Approximate values from a learned model for known or invented materials

Q: What does ML-r2SCAN+rVV10 give for Cmcm CrB(010)/P6₃/mmc Be(0001)?
A: The minimum atom–atom distance between film and substrate is 2.08 Å.

Q: What does ML-r2SCAN+U give for BaHfVF₇ (space group C2/c)?
A: The energy separation to the next conduction band of the same spin is 0.02 eV.